Within ML-DFT-r2SCAN, Er2Mg6Ti2Si5 (I4mm, No. 107) is found to have a plasma frequency of 2.3 eV.
Within ML-DFT-r2SCAN, BaLaZnCoSn6 (Cmcm, No. 63) is found to have a plasma frequency of 3.0 eV.
Ti5Cr4Al (C2/m, No. 12) was studied in ML-DFT-r2SCAN, where its plasma frequency equals 2.2 eV.
Within ML-DFT-r2SCAN, SrSc2Si2Pd2Au2 (P312, No. 149) is found to have a plasma frequency of 3.2 eV.